Machine-learning estimates for real and hypothetical materials.

ZrCuGe2 (P4/nmm) by ML-r²SCAN -> unscreened plasma energy of the conduction electrons 4.45 eV
hexagonal Y2ZnSi3 (P-6m2, hexagonal) by ML-r²SCAN -> unscreened plasma energy of the conduction electrons 3.12 eV
triclinic PtAu2Pd4 (P-1, triclinic) by ML-r²SCAN -> unscreened plasma energy of the conduction electrons 4.65 eV
rhombohedral Ti2Rh3Ga2 (R-3m, rhombohedral) by ML-r²SCAN -> unscreened plasma energy of the conduction electrons 3.56 eV
hexagonal TbSc5AlGa5Ni2 (P-62m, hexagonal) by ML-r²SCAN -> unscreened plasma energy of the conduction electrons 2.90 eV
hexagonal Er4U6Co15Rh5 (P63/mmc, hexagonal) by ML-r²SCAN -> unscreened plasma energy of the conduction electrons 1.70 eV
tetragonal Sr3In3GaFeBi2 (I-4m2, tetragonal) by ML-r²SCAN+rVV10 -> unscreened plasma energy of the conduction electrons 2.02 eV
cubic NiBe2 (Fd-3m, cubic) by ML-r²SCAN -> unscreened plasma energy of the conduction electrons 4.94 eV
tetragonal La2ScPd3Ge4 (P-4m2, tetragonal) by ML-r²SCAN -> unscreened plasma energy of the conduction electrons 3.52 eV
monoclinic Y2Zn4Cu4Pd3 (P21/m, monoclinic) by ML-r²SCAN -> unscreened plasma energy of the conduction electrons 4.43 eV
hexagonal Sr6Ca26Ga6Rh3 (P-62m, hexagonal) by ML-r²SCAN -> unscreened plasma energy of the conduction electrons 1.61 eV
trigonal SrSnCu2Si2 (P-3m1, trigonal) by ML-r²SCAN -> unscreened plasma energy of the conduction electrons 4.91 eV
La2NiIr3Cu4 (P-4m2) by ML-r²SCAN -> unscreened plasma energy of the conduction electrons 2.99 eV
hexagonal Mg2CoSn (P63/mmc, hexagonal) by ML-r²SCAN -> unscreened plasma energy of the conduction electrons 3.69 eV
cubic Ni2BeGe (Fm-3m, cubic) by ML-r²SCAN -> unscreened plasma energy of the conduction electrons 7.20 eV
cubic Tb8N3SeZn4 (Pm-3m, cubic) by ML-r²SCAN -> unscreened plasma energy of the conduction electrons 2.46 eV
Sc6As3TeSe2 (C2/m) by ML-r²SCAN -> unscreened plasma energy of the conduction electrons 3.79 eV
tetragonal CaZn2PtAu (I4mm, tetragonal) by ML-r²SCAN -> unscreened plasma energy of the conduction electrons 5.85 eV
tetragonal CrNi2Pd (P4/mmm, tetragonal) by ML-r²SCAN -> unscreened plasma energy of the conduction electrons 4.98 eV
La8Ir4Pt (C2/m) by ML-r²SCAN -> unscreened plasma energy of the conduction electrons 2.53 eV
orthorhombic MoGaGe (Fdd2, orthorhombic) by ML-r²SCAN -> unscreened plasma energy of the conduction electrons 3.30 eV
tetragonal Ba2AgPd4Ge3 (P-4m2, tetragonal) by ML-r²SCAN -> unscreened plasma energy of the conduction electrons 4.24 eV
orthorhombic Ba2Zn2Ga2Cu3Sn (Cmc21, orthorhombic) by ML-r²SCAN -> unscreened plasma energy of the conduction electrons 3.36 eV
monoclinic Sr2PdAlN (P21/m, monoclinic) by ML-r²SCAN -> unscreened plasma energy of the conduction electrons 3.22 eV
hexagonal Ca2InGa10Cu5 (P6/mmm, hexagonal) by ML-r²SCAN -> unscreened plasma energy of the conduction electrons 5.48 eV
Hf2NbNi4Ge4 (Immm) by ML-r²SCAN -> unscreened plasma energy of the conduction electrons 2.40 eV
orthorhombic La6NiZn5 (Immm, orthorhombic) by ML-r²SCAN -> unscreened plasma energy of the conduction electrons 3.22 eV
Ba2Zn3Cu4Bi4Rh (R-3m) by ML-r²SCAN -> unscreened plasma energy of the conduction electrons 3.49 eV
trigonal LaAl18BPRu15Rh3 (P3m1, trigonal) by ML-r²SCAN -> unscreened plasma energy of the conduction electrons 3.72 eV
V8Ru3Rh3 (Pm) by ML-r²SCAN -> unscreened plasma energy of the conduction electrons 2.76 eV
tetragonal Sr3Ca3Zn4Ga4Pd8 (P4/nmm, tetragonal) by ML-r²SCAN -> unscreened plasma energy of the conduction electrons 3.61 eV
tetragonal ordered W0.5Mo0.5Sc3 (P4/mmm, tetragonal) by ML-r²SCAN -> unscreened plasma energy of the conduction electrons 2.39 eV